YNi2GaGe (space group P4/nmm, No. 129) by ML-r2SCAN -> R(633 nm) 53.5 %
SrBi2O(YO3)2 (space group P63/m, No. 176) by ML-r2SCAN + SOC -> valence-band spin-splitting constant 0.0000 eV Å
SrHfSb2 (space group R-3m, No. 166) by ML-r2SCAN -> bulk-to-shear modulus ratio 1.66
C10H8CoN6O4S2 (space group P-1, No. 2) by ML-r2SCAN+rVV10 -> bulk modulus 17 GPa
Nd3AlCrS7 (space group P1, No. 1) by ML-r2SCAN -> minimum lattice thermal conductivity 0.705 W/(m·K)
Ca2AlB3S8 (space group P42/mmc, No. 131), at 300 K by ML-r2SCAN -> cutoff frequency for 90% of the phonon heat transport 226 cm⁻¹
Sr2Bi2ZnTi3O12 (space group Cm) by ML-r2SCAN, of the electrons alone, at long wavelengths -> birefringence 0.086
SnGePSe3S3 (space group C2221), at 300 K by ML-r2SCAN -> four-phonon percentage of the total scattering rate of heat-carrying phonons 16.3
V4CuC2P (space group P-6m2) by ML-r2SCAN -> rms Fermi velocity ⟨v_F²⟩^(1/2) 2.44 ×10⁵ m/s
Pd6Ca2P (space group P-62m, No. 189) by ML-r2SCAN -> R(633 nm) 50.9 %
SrBe2Si2O7 (space group I212121, No. 24) by ML-r2SCAN -> predicted direct gap Eg^dir 6.38 eV
CuCl2F (space group Immm, No. 71) by ML-r2SCAN+U+rVV10 -> E(VB) − E(VB−1) in the spin channel of the valence-band maximum 0.130 eV
RaIn2F8 (space group C2/m, No. 12) by ML-r2SCAN -> hole density-of-states effective mass 11.6 m0
La(001) on a NaCl(001) substrate by ML-r2SCAN+rVV10 (remark: this method failed a lab check) -> wetting angle 122 °
Y4C2TeS (space group P-6m2, No. 187) by ML-r2SCAN -> imaginary part of the interband dielectric function at 1.5 eV 6.8
(116)-oriented HgBe4Te5 surface (space group I-4m2, No. 119) by ML-r2SCAN+rVV10 -> predicted band gap at the surface 1.53 eV